Machine-learning estimates, not calculations

[ML-estimated HSE] 4H-SiC, pair made of a H interstitial and a substitutional Se impurity at the Si site (remark: shallow levels aren't counted): ε(0/−) − E_v = 2.61 eV
[ML-estimated HSE] baddeleyite-type HfO2, pair made of a Fe interstitial and a substitutional Si impurity at the Hf site (remark: shallow levels aren't counted): ε(4+/3+) − E_v = 1.01 eV